Formula	Space group	Functional	Predicted band gap [eV]
Rb3Mg2Mn3Ge4Cl21	P-1	ML-hybrid DFT (HSE06)	3.99
Y3Sc9Te8S4	P4mm	ML-hybrid DFT (HSE06)	0.00
SrEuLaPoO6	C2/c	ML-hybrid DFT (HSE06)	2.48
Y2ThSi12O4	R-3m	ML-hybrid DFT (HSE06)	1.22
Zn2(TeO3)F2	Pnma	ML-hybrid DFT (HSE06)	5.41
InSb3Cl3O3	P-31m	an ML model of an optimally tuned hybrid with spin-orbit coupling	1.77
CsNbS6	Cc	ML-hybrid DFT (HSE06)	2.62
Sc6NpO12	R-3	ML-GW (G0W0@r2SCAN)	4.07
MgZn26S27	F-43m	ML-DD-r2SCANH	3.86
Mg4GeSe6	Cc	ML-G0W0 with spin-orbit coupling	2.99
CaLa4Te5	C2/m	ML-hybrid DFT (HSE06)	0.00
LiYS2	C2/m	ML-G0W0 with spin-orbit coupling	3.51
Y7Mg6Sn2N8	P-3m1	ML-hybrid DFT (HSE06)	0.00
Cs2As2PdPb3	P-1	ML-evGW0	0.86
Y(NH3)2Cl3	P-1	ML-hybrid DFT (HSE06)	6.19
Si6Te2Pt2S9	P-1	ML-hybrid DFT (HSE06)	1.76